Estimates, from a fitted model

Columns: ML-estimated Debye temperature [K]; ML-estimated volume per atom [Å³/atom]
Mo3As (Pm-3n): 410 15.22
Ga4Bi2As: 200 25.4
TbCuGe4B4: 460 13.39
Mn1.85Ge2.15: 410 14.14
YbW3Au: 250 17.93
LaFeSbO0.95F0.05 (P4/nmm, tetragonal): 280 19.92
La3Ge6Pt4: 270 19.89
Tb2Te3 (terbium sesquitelluride): 200 30.9
NdMo4P2: 390 16.41
La7In3: 170 33.1
YbGa4B4 (P42/nmc, tetragonal): 400 12.71
EuOs4P12: 470 15.58
Mn3V3C: 520 11.40
AgBSc: 420 14.46
Rh6Mo6C (Fd-3m, cubic): 440 13.77
Nb0.58Y0.42: 230 23.3
RbSi3Ni: 400 18.61
CeAs2H2O6: 310 13.51
Ba2Cu2Zn(SeO)2: 250 18.46
YPb3Ni: 170 24.2
Y3GaO: 350 20.7
Al4La5: 230 28.3
V0.4Ta0.6: 260 16.49
YSe3: 220 24.4